ML estimates for real and hypothetical materials (not calculations)

Crystal; Symmetry; Theory; Result
Rb3Sr2PuO6; C2/m; ML-r2SCAN+U; ΔE to next CB (same spin) 0.02 eV
monoclinic Ti3CuNi6GeO3; P2/m, No. 10; ML-DFT (r2SCAN); cohesive energy per atom with spin-orbit coupling (SOC) 5.26 eV/atom
orthorhombic CrAl5; C222, No. 21; ML-DFT (r2SCAN); density of states at the Fermi energy including spin-orbit interaction 0.293 per eV per atom
orthorhombic LiSi3N4; Pbcn, No. 60; ML-r2SCAN with spin–orbit coupling; spin-splitting coefficient α for conduction electrons 0.0000 eV Å
KPa(PO4)2; P-3; ML-r2SCAN shifted to the HSE06 gap; predicted absorption onset relative to the band gap 0.149 eV
La10Al3Te3; P-62m; ML-DFT (r2SCAN); elastic constant C12 33 GPa
Sr3Nb2S8; I41/a; ML-hybrid DFT (HSE06); mass density 3.54 g/cm3
triclinic CuV2Te2O10; P-1, No. 2; ML-DFT (r2SCAN); modulus of elasticity 106 GPa